Bi2TaFeO6 (P21/c), neutral O vacancy, O-rich by ML-DFT (r2SCAN) => energy of formation 3.9 eV
LaPd2Al2 (P-3m1, no. 164), neutral lanthanum monovacancy, La-rich limit by ML-DFT (r2SCAN) => energy of formation 3.5 eV